Properties predicted by machine learning for known or invented materials (not calculations):

Crystal, Symmetry, Case, Method, Remark, Result
Ba3VSn2F12, Cmcm, (130) surface, ML-r2SCAN+U, -, surface energy 0.34 J/m2
a-Ge14As20Se66 (at.%), -, -, ML-HSE06 hybrid DFT, a learned potential made the glass, predicted gap without tail states 2.34 eV
monoclinic EuSnI4, "P2/m, no. 10", -, ML-r2SCAN+U+rVV10, -, hole mass 20.8 m_e
monoclinic TlHo4Te3, "P2/c, no. 13", -, ML-r2SCAN+rVV10, -, formation energy -1.28 eV/atom
amorphous Sb61Si6Te16S17, -, -, ML-r2SCAN with HSE06's shift, a learned potential made the glass; this method failed a lab check, predicted Tauc gap 0.39 eV
amorphous SiO2/HfO2 with an oxide layer of 75% In and 25% Al, -, -, ML-r2SCAN meta-GGA, a learned potential made the glass; this method failed a lab check; the HfO2 is largely crystalline, threshold shift -0.096 V
triclinic K2SrSnIBrCl4(-1 1 2) surface, "P-1, no. 2", -, ML-r2SCAN+rVV10, -, ionization energy 5.92 eV
trigonal Pu2Al17(12-30) surface, "P3, no. 143", -, ML-r2SCAN meta-GGA, -, work function 4.01 eV